Machine-learning estimates, not calculations

Zr(0001)/CaF2(111) interface / estimated r2SCAN+rVV10 (remark: this method failed a lab check: work of separation) / interfacial work of separation: 0.7 J/m^2
NbTe4(110)/AgInSe2(101) interface / estimated r2SCAN+rVV10 (remark: this method failed a lab check: work of separation) / interfacial work of separation: 0.3 J/m^2
Au(110)/Rb2PtCl6(110) interface / estimated r2SCAN+rVV10 (remark: this method failed a lab check: work of separation) / interfacial work of separation: 0.4 J/m^2
Ti2InN(10-10)/HfPdSn(110) interface / estimated r2SCAN+rVV10 (remark: this method failed a lab check: work of separation) / interfacial work of separation: 1.8 J/m^2
TaTe2(20-1)/Pt2Si(101) interface / estimated r2SCAN+rVV10 / interfacial work of separation: 1 J/m^2
BaF2(111)/Mg3Sb2(0001) interface / estimated r2SCAN+rVV10 / interfacial work of separation: 1.2 J/m^2
Pm-3n Nb3Sn(110) on P4/mbm Mo3B2(110) / estimated r2SCAN+rVV10 / interfacial work of separation: 6.2 J/m^2
fcc Co(111)/AlSb(110) interface / estimated r2SCAN+rVV10 (remark: this method failed a lab check: work of separation) / interfacial work of separation: 2 J/m^2
IrF3(01-12)/TeO3(01-12) interface / estimated r2SCAN+rVV10 / interfacial work of separation: 2.9 J/m^2
ZrMo2(111)/NbAu2(10-10) interface / estimated r2SCAN+rVV10 / interfacial work of separation: 5.5 J/m^2
HfTe3(001)/Ta2AlC(0001) interface / estimated r2SCAN+rVV10 / interfacial work of separation: 2.1 J/m^2
Os(0001) bonded to rutile-type MgF2(110) / estimated r2SCAN+rVV10 (remark: this method failed a lab check: a work of adhesion's change between two substrates) / interfacial work of separation: 0.7 J/m^2
AgScSe2(10-10)/Bi2OS2(001) interface / estimated r2SCAN+rVV10 / interfacial work of separation: 0.5 J/m^2
Cr(110) on SiC(11−20) (4H structure) / estimated r2SCAN+rVV10 (remark: this method failed its lab check) / interfacial work of separation: 3.8 J/m^2
CaWO4(001)/CaMoO4(101) interface / estimated r2SCAN+rVV10 / interfacial work of separation: 0.8 J/m^2
CoSn(0001)/La10Si8O3(10-10) interface / estimated r2SCAN+rVV10 / interfacial work of separation: 2.9 J/m^2
NbPd3(001)/Sn(100) interface / estimated r2SCAN+rVV10 / interfacial work of separation: 3 J/m^2
monoclinic MoO2(010)/BaMg2Sb2(0001) interface / estimated r2SCAN+rVV10 (remark: this method failed a lab check: work of separation) / interfacial work of separation: 1 J/m^2
Mo5Ge3(101)/LuMg(110) interface / estimated r2SCAN+rVV10 / interfacial work of separation: 3.1 J/m^2
ZrW2(100)/CoSi2(111) interface / estimated r2SCAN+rVV10 / interfacial work of separation: 4.2 J/m^2
Mg(0001)/SrN6(011) interface / estimated r2SCAN+rVV10 (remark: this method failed a lab check: work of separation) / interfacial work of separation: 0.4 J/m^2
MgO2H2(0001)/RbYS2(11-20) interface / estimated r2SCAN+rVV10 / interfacial work of separation: 0.5 J/m^2
Ti5Se4(100)/ZnSnP2(110) interface / estimated r2SCAN+rVV10 (remark: this method failed a lab check: work of separation) / interfacial work of separation: 0.7 J/m^2
NdSb(100)/Rh2P(100) interface / estimated r2SCAN+rVV10 / interfacial work of separation: 2.9 J/m^2